## RbZnF3(100) (Pm-3m) with a hexagonal Be(0001) overlayer
ML-r2SCAN+rVV10 results
remark: this method failed a lab check
ideal work of separation: 0.74 J m⁻²

## tetragonal CuGaS2(101) with an orthorhombic SrGd2O4(001) overlayer, fit 2
ML-r2SCAN+rVV10 results
remark: this method failed a lab check
ideal work of separation: 0.96 J m⁻²